Estimated by a model fitted to DFT

Q: What does ML-r2SCAN+rVV10 give for Cmcm SrSn(010) on P-43m Cu3NbSe4(110) (remark: this method failed a lab check: work of separation)?
A: The work of separation W<sub>sep</sub> is 1.07 J m-2.

Q: What does ML-r2SCAN+rVV10 give for P4/mmm BaNb4O6(100) on Fddd InOF(101) (remark: this method failed a lab check: work of separation)?
A: The work of separation W<sub>sep</sub> is 2.3 J m-2.

Task: estimate the ML-r2SCAN+rVV10 result for fcc Au (110) grown on cubic CuI (100) (remark: this method failed a lab check: work of separation).
Answer: work of separation W<sub>sep</sub> 1 J m-2

Q: What does ML-r2SCAN+rVV10 give for hexagonal Ho (0001) grown on C49 ZrSi<sub>2</sub> (010)?
A: The work of separation W<sub>sep</sub> is 3.62 J m-2.

Q: What does ML-r2SCAN+rVV10 give for Ibam Ti6Ge5(110) on R-3m Ti5Al2C3(0001)?
A: The work of separation W<sub>sep</sub> is 4.06 J m-2.

Q: What does ML-r2SCAN+rVV10 give for hexagonal Cd (10-10) grown on fcc Rh (111)?
A: The work of separation W<sub>sep</sub> is 2.93 J m-2.

Q: What does ML-r2SCAN+rVV10 give for cubic TiIr<sub>3</sub> (110) grown on rhombohedral LaAlO<sub>3</sub> (11-20) (remark: this method failed a lab check: work of separation)?
A: The work of separation W<sub>sep</sub> is 2.21 J m-2.

Q: What does ML-r2SCAN+rVV10 give for tetragonal Ca<sub>4</sub>As<sub>2</sub>O (001) grown on orthorhombic Te<sub>2</sub>SO<sub>7</sub> (110)?
A: The work of separation W<sub>sep</sub> is 1.2 J m-2.

Q: What does ML-r2SCAN+rVV10 give for orthorhombic LaRh (010) grown on cubic BaSnO<sub>3</sub> (110) (remark: this method failed a lab check: work of separation)?
A: The work of separation W<sub>sep</sub> is 1.85 J m-2.

Task: estimate the ML-r2SCAN+rVV10 result for α-Cr<sub>2</sub>O<sub>3</sub> (0001) grown on cubic SrF<sub>2</sub> (111).
Answer: work of separation W<sub>sep</sub> 0.82 J m-2

Q: What does ML-r2SCAN+rVV10 give for orthorhombic BaTiO<sub>3</sub> (100) grown on orthorhombic BaZnF<sub>4</sub> (010)?
A: The work of separation W<sub>sep</sub> is 1.02 J m-2.

Q: What does ML-r2SCAN+rVV10 give for cubic Sc<sub>3</sub>InN (100) grown on cubic TaC (100)?
A: The work of separation W<sub>sep</sub> is 3.92 J m-2.

Task: estimate the ML-r2SCAN+rVV10 result for tetragonal TiAlN<sub>2</sub> (001) [rock salt (100)] grown on cubic BaSnO<sub>3</sub> (100) (remark: this method failed a lab check: work of separation).
Answer: work of separation W<sub>sep</sub> 3.85 J m-2

Task: estimate the ML-r2SCAN+rVV10 result for orthorhombic InPO<sub>4</sub> (010) grown on wurtz-stannite AgCd<sub>2</sub>GaS<sub>4</sub> (110).
Answer: work of separation W<sub>sep</sub> 0.65 J m-2

Task: estimate the ML-r2SCAN+rVV10 result for P63/mmc Be(0001) on Fm-3m KBr(100) (remark: this method failed a lab check: work of separation).
Answer: work of separation W<sub>sep</sub> 0.32 J m-2

Q: What does ML-r2SCAN+rVV10 give for I4/mcm Ta2Ni(101) on I41/amd CaCrO4(101) (remark: this method failed a lab check: work of separation)?
A: The work of separation W<sub>sep</sub> is 3.04 J m-2.

Q: What does ML-r2SCAN+rVV10 give for cubic YN (100) grown on rhombohedral CdCN<sub>2</sub> (01-12)?
A: The work of separation W<sub>sep</sub> is 1.05 J m-2.

Q: What does ML-r2SCAN+rVV10 give for cubic NaF (100) grown on monoclinic Ga<sub>2</sub>O<sub>3</sub> (100)?
A: The work of separation W<sub>sep</sub> is 0.38 J m-2.

Q: What does ML-r2SCAN+rVV10 give for bcc Li (111) grown on trigonal MgBe<sub>2</sub>N<sub>2</sub> (0001) (remark: this method failed a lab check: work of separation)?
A: The work of separation W<sub>sep</sub> is 0.53 J m-2.

Q: What does ML-r2SCAN+rVV10 give for CrB-type NiB (010) grown on monoclinic Pt<sub>3</sub>Si (11-1)?
A: The work of separation W<sub>sep</sub> is 3.01 J m-2.

Q: What does ML-r2SCAN+rVV10 give for tetragonal W<sub>5</sub>Si<sub>3</sub> (100) grown on ε-ZnO<sub>2</sub>H<sub>2</sub> (001) (remark: this method failed a lab check: work of separation)?
A: The work of separation W<sub>sep</sub> is 1.51 J m-2.

Q: What does ML-r2SCAN+rVV10 give for P-AuBr (001) grown on cubic CoCr<sub>2</sub>O<sub>4</sub> (100)?
A: The work of separation W<sub>sep</sub> is 0.36 J m-2.

Task: estimate the ML-r2SCAN+rVV10 result for tetragonal CuGaS<sub>2</sub> (101) grown on cubic ZnS (110).
Answer: work of separation W<sub>sep</sub> 0.47 J m-2

Task: estimate the ML-r2SCAN+rVV10 result for Pm-3m LaMg(100) on I4/mmm Sr2ZnN2(001) (remark: this method failed a lab check: work of separation).
Answer: work of separation W<sub>sep</sub> 1.93 J m-2